Surrogate-model predictions

Formula	Functional	Remark	Interface separation energy [J m-2]
I-42d CuInTe2(110) on Aea2 Si2CN4(100)	ML-estimated r²SCAN+rVV10	-	0.5
hexagonal Co(10-11)/LaBr₃(10-10) junction	ML-estimated r²SCAN+rVV10	this method failed a lab check: work of separation	0.5
Zn(0001)/A15 W(110) junction	ML-estimated r²SCAN+rVV10	-	3.6
Li(110)/LuMg(110) junction	ML-estimated r²SCAN+rVV10	-	1.5